amorphous SiO2/HfO2 stack with an oxide layer whose cations are 50% cesium and 50% strontium
functional: ML-DFT (r2SCAN)
remark: a learned potential made the glass; this method failed a lab check; the HfO2 is largely crystalline
threshold shift: -1.793 V

amorphous SiO2/HfO2 with an oxide layer of 75% Al and 25% Tl
functional: ML-DFT (r2SCAN)
remark: a learned potential made the glass; this method failed a lab check; the HfO2 is largely crystalline
threshold shift: -0.313 V